# Surrogate-model predictions for real and hypothetical materials (not calculations)

With ML-r2SCAN with HSE06 band edges, we obtain for $\mathrm{Ir_{Ge}}$ in Be$_{2}$Ge$_{2}$As$_{3}$P in C2 (at the chemical potential limit most favorable to the defect) (remark: further charges may be stable) a formation energy ΔE$_{f}$ with the Fermi level at the center of the bandgap of 2.51 eV.
With ML-r2SCAN+rVV10 with HSE06 band edges, we obtain for Se on S's site in MoSeS in P-6m2 (in the growth that favours it most) (remark: further charges may be stable) a formation energy ΔE$_{f}$ with the Fermi level at the center of the bandgap of -0.09 eV.
With ML-r2SCAN with HSE06 band edges, we obtain for F on O's site in BaPoO3 in R-3c (in the growth that favours it most) (remark: further charges may be stable) a formation energy ΔE$_{f}$ with the Fermi level at the center of the bandgap of 0.54 eV.
With ML-r2SCAN+rVV10 with HSE06 band edges, we obtain for $\mathrm{F_{Se}}$ in InGeSe in R-3m (at the chemical potential limit most favorable to the defect) (remark: further charges may be stable) a formation energy ΔE$_{f}$ with the Fermi level at the center of the bandgap of 1.08 eV.
With ML-r2SCAN with HSE06 band edges, we obtain for N on S's site in SrAg2SiS4 in I222 (in the growth that favours it most) (remark: further charges may be stable) a formation energy ΔE$_{f}$ with the Fermi level at the center of the bandgap of 2.02 eV.
Calculations on interstitial H in Cu2BC4NI2 in C2 (in the growth that favours it most) with ML-r2SCAN with HSE06 band edges (remark: further charges may be stable) yield a formation energy ΔE$_{f}$ with the Fermi level at the center of the bandgap of 1.46 eV.
Calculations on $\mathrm{Rh_{Ga}}$ in ZnGaPS in R3m with an ML model of the study of a defect (r2SCAN, against HSE06's band edges) (remark: further charges may be stable) yield a defect formation energy at mid-gap under the most favorable growth conditions of 2.25 eV.
Calculations on $\mathrm{Te_{As}}$ in ScAsO$_{4}$ in I4$_{1}$/amd with an ML model of the study of a defect (r2SCAN+rVV10, against HSE06's band edges) (remark: further charges may be stable) yield a defect formation energy at mid-gap under the most favorable growth conditions of 1.58 eV.
With ML-r2SCAN with HSE06 band edges, we obtain for O vacancy in Y3AlO6 in R-3 (in the growth that favours it most) (remark: further charges may be stable) a formation energy ΔE$_{f}$ with the Fermi level at the center of the bandgap of 0.11 eV.
Calculations on $\mathrm{P_{C}}$ in PbSiC$_{2}$ in R3m (at the chemical potential limit most favorable to the defect) with ML-r2SCAN with HSE06 band edges (remark: further charges may be stable) yield a formation energy ΔE$_{f}$ with the Fermi level at the center of the bandgap of 1.37 eV.
With ML-r2SCAN with HSE06 band edges, we obtain for $\mathrm{Mn_{Te}}$ in Ge(TeO$_{3}$)$_{2}$ in P2$_{1}$/c (at the chemical potential limit most favorable to the defect) (remark: further charges may be stable) a formation energy ΔE$_{f}$ with the Fermi level at the center of the bandgap of 2.44 eV.
Calculations on C on Sb's site in Ga2SbAs in P-4m2 (in the growth that favours it most) with ML-r2SCAN+rVV10 with HSE06 band edges (remark: further charges may be stable) yield a formation energy ΔE$_{f}$ with the Fermi level at the center of the bandgap of 1.58 eV.